Machine-learning estimates, not calculations

ML-predicted HSE06 predicts that a complex of the V_O defect and one Si atom in place of a host O atom at nearest-neighbour separation in HfO2 (space group Pca21) has a neutral complex dissociation energy of 3.3 eV. estimated HSE06 predicts that the Cu_La substitutional defect as a nearest neighbour of As at a site normally held by La in hexagonal La2O3 has a complex binding energy, As_La(-2) + Cu_La(-2) → As_La–Cu_La(-4) of 0.15 eV. ML-HSE06 predicts that the Na_i defect with substitutional Se on the C site as its nearest neighbour in 4H-SiC (space group P63mc) has a binding energy (positive if they attract) (Se_C(+1) + Na_i(+1) → Se_C–Na_i(+2)) of -0.23 eV. ML-estimated HSE06 predicts that the N_Si-Li_i complex in silicon has a pair binding energy for a Fermi level at mid-gap of 0.88 eV.